# Predictions of a model fitted to DFT for real and hypothetical materials (not calculations)

ML-DFT-r2SCAN predicts that the Au4 Ba3 Si4(010) surface in Immm, #71 has a surface energy σ of 0.76 J/m².
ML-DFT-r2SCAN predicts that the (100) surface of VCo7 in Fm-3m has a surface energy σ of 2.67 J/m².
ML-DFT-r2SCAN gives the A15 Nb₃Te(310) surface a surface energy σ of 1.87 J/m².
ML-DFT-r2SCAN gives the As2 B3 P1(100) surface in Cmc2₁, #36 a surface energy σ of 1.35 J/m².
ML-DFT-r2SCAN predicts that the Ag2 Ca6 In1(121) surface in Immm, #71 has a surface energy σ of 0.62 J/m².
ML-DFT-r2SCAN predicts that the Ba1 Ge2 In2(110) surface in I4/mmm, #139 has a surface energy σ of 0.48 J/m².
ML-DFT-r2SCAN gives the (010) surface of CaRu6Y6 in Immm a surface energy σ of 1.19 J/m².
ML-r2SCAN+rVV10 predicts that the Cd1 Ge1 Rb2 Te4(001) surface in P1̄, #2 has a surface energy σ of 0.23 J/m².
ML-r2SCAN+rVV10 predicts that the Pt1 Sb3(310) surface in Im3̄, #204 has a surface energy σ of 0.82 J/m².
ML-DFT-PBEsol gives the Fe3 W1 Y2(101̄7) surface in R3̄m, #166 a surface energy σ of 2.03 J/m².
ML-DFT-r2SCAN predicts that the (100) surface of Cs2MgSiO4 in I-4 has a surface energy σ of 0.68 J/m².
ML-r2SCAN+rVV10 predicts that the I1 K3 Po1(001) surface in Pnma, #62 has a surface energy σ of 0.24 J/m².
ML-r2SCAN+U predicts that the Ba2 Cu3 O5(311) surface in Cmmm, #65 has a surface energy σ of 0.83 J/m².
ML-DFT-r2SCAN predicts that the (100) surface of SrCu3Ti4O12 in Im-3 has a surface energy σ of 1.28 J/m².
ML-DFT-r2SCAN predicts that the (010) surface of WO2(TeO3) in Cc has a surface energy σ of 0.56 J/m².
ML-RPBE predicts that the (001) surface of Ca2La3Ru in Immm has a surface energy σ of 0.38 J/m².